Neural-network predictions for real and hypothetical materials (not first-principles results):

With ML-DFT-r2SCAN, we obtain for amorphous Zr55Si29Hf16 oxide (remark: a learned potential made the glass) a dielectric constant κ (static) of 15. Calculations on the NaTaO₃/NaTa₀.₅Nb₀.₅O₃ interface (substrate: LaScO₃(001)) with an ML model of a dielectric-dependent hybrid+SOC (remark: this method failed a lab check) yield a valence band offset (first layer relative to the second layer) of -0.1 eV.